Estimates for ideal, clean interfaces

1. Fm-3m ZrC(100) on Pcca BiGaO$_{3}$(100): ML-estimated r2SCAN+rVV10 (remark: this method failed a lab check: work of separation) interface separation energy 1.5 J/m2